At the ML model of a learned potential level, amorphous As31Ga6Se63 shows a density of 4.32 g/cm3. At the ML-r2SCAN+rVV10 level, I-42d MgGeAs2(001) on Immm K2PtS2(011) (remark: this method failed a lab check) shows an ideal work of separation (W_sep) of 0.52 J/m2. According to ML-r2SCAN+U on a learned potential's paths, Va_{Ba} migration in BaCoOsO₆ (P312) (ion charge: 2, path: the easiest) has an activation energy for migration of 1.79 eV. At the ML-r²SCAN level, La₆Mg₁₂Ag₃Pd₁₁Pt₄ (P6₃mc) shows a shear modulus μ of 28.5 GPa. According to ML-HSE06, Ba3SrBi9O7 (R-3) has an estimated bandgap of 0.00 eV. According to ML-r2SCAN+rVV10, amorphous boron silicon oxynitride (B₀.₅Si₀.₅O₀.₇₅₁N₀.₆₆₆) (remark: a learned potential made the glass) has a Young's modulus of 101 GPa. According to ML-r²SCAN, MgRa2CrN4 (Aea2) (remark: without LO-TO splitting) has an ω_max(Γ) of 868 cm⁻¹. At the ML-r²SCAN level, the (0001) surface of Bi₃Cu₂Sb₃O₁₄ (R3̄m) shows a surface formation energy of 0.87 J/m2.